Estimates, from a fitted model

# ML-estimated electron affinity [electron-volts]; ML-estimated energy gap [eV]; ML-estimated shear modulus [gigapascals]; ML-estimated Debye temperature [K]
CsPd, 1.5 1.7 7.0 107
CsLi2Sb, 1.7 1.4 11.2 192
MgH<sub>5</sub>N<sub>2</sub>HgCl<sub>3</sub>, 3.4 3.7 9.5 212
Sn<sub>0.8842</sub>Ge<sub>0.0982</sub>Te (space group Fm-3m, No. 225), 4.2 0.20 21.6 198
CoCsS<sub>2</sub>, 3.1 1.2 14.0 204
BiAgZrTe<sub>4</sub>, 4.4 0.23 15.9 153
BaTl2SnS4, 3.4 2.2 13.6 165
CaEu<sub>2</sub>Sb<sub>2</sub> (space group P-3m1, No. 164), 2.7 0.8 25.0 206